# A fitted model's guesses

With ML-DFT-r2SCAN, we obtain for a (0 2 1)-oriented Tb3BC3 surface (space group Cmcm, no. 63) a surface energy σ of 1.43 J/m^2.

With ML-DFT-r2SCAN, we obtain for a (2 1 1)-oriented Pa2Fe6Co2PdPt9 surface (space group P4/mmm, no. 123) a surface energy σ of 1.88 J/m^2.

With ML-DFT-r2SCAN, we obtain for a (0 1 0)-oriented LiInGe2N4 surface (space group Pc, no. 7) a surface energy σ of 1.70 J/m^2.

Calculations on a (1 0 1)-oriented AcHS surface (space group Pnma, no. 62) with ML-DFT-r2SCAN yield a surface energy σ of 0.72 J/m^2.